Estimates, from a fitted model

For each compound: ML-estimated effective electron mass [m_e]; ML-estimated Youngs modulus [GPa]; ML-estimated total thermal conductivity [W m⁻¹ K⁻¹]
Hg0.9Cd0.1Te 0.029 37.5 0.93
AgGa5S8 0.26 61 1.92
In2MgTe4 0.18 33.8 1.36
Br3CsI2Rb2Sr 0.41 16.8 0.57
AlAs6Ga5 0.066 109 11.8
As8S2.997Te5.103 0.21 43.0 0.76
GaInMg2O5 0.31 179 10.8
KSe 0.47 22.5 1.10
Al0.26Ga0.74As (F-43m) 0.08 109 14.3
Ba0.8K0.2C0.996 1.2 30.3 1.76
AgAl5Se8 0.26 53 1.46
BiBr13Cs4Te3 0.57 17.5 0.261
Na3CaIn11S19 0.31 62 1.50
ClNdTe 0.37 75 1.37
Tb0.03Bi1.31Sb0.58S3.08 (Pnma) 0.40 45.0 0.70
Pb0.71Sn0.29Se (Fm-3m) 0.049 68 1.46